Surrogate-model predictions for possibly hypothetical materials (not calculations).

Within ML-r2SCAN, LaIr3BCo (space group C2/m, monoclinic) is found to have a lowest plasma frequency of 2.1 eV. Within ML-r2SCAN, Ga2TeSe2 (space group Cc, monoclinic) is found to have an electron density of states mass of 0.23 m_e.